In place of calculations or measurements, all entries below give a machine-learned model's estimate of what the named method would yield. Some random noise has been added.

The value we adopt for the ML-r²SCAN relaxed separation work (lower of the values for leaving the impurity on the film or on the substrate) of the chromium(110)/sodium oxide (111) stack with 2/3 ML of hydrogen between the layers (remark: not checked against measurements) is about 0.3 J/m2.
Note that the ML-r²SCAN relaxed adhesion energy (work per area to split the interface, minimized over which surface keeps the impurity) for platinum(111) on baddeleyite-type zirconia(001) with zirconium at an areal density of 6.5 nm^-2 between them (remark: not checked against measurements) is 2.21 J/m2.
The ML-r²SCAN functional places the relaxed separation energy per unit area for the ruthenium(0001)/yttrium fluoride (001) junction incorporating a sheet density of 8.0e14 chlorine atoms per cm² (remark: not checked against measurements) at about 0.1 J/m2.
Checked the ML-r²SCAN work of separation (relaxed separated slabs minus the joined interface, per unit area, with the impurity on its preferred side) for an overlayer of scandium(0001) on TiSi-terminated pentatitanium trisilicide (0001) with 1.3e15 atoms/cm² of oxygen at the buried interface (remark: not checked against measurements) and got 1.6 J/m2.
According to ML-r²SCAN+rVV10, the work of separation after relaxation for the platinum(111)/B-terminated titanium diboride (0001) interface after the addition of 9.0 atoms of phosphorus per square nanometre (remark: this method has passed no lab check, and failed one on pairs that react) equals 2.39 J/m2.
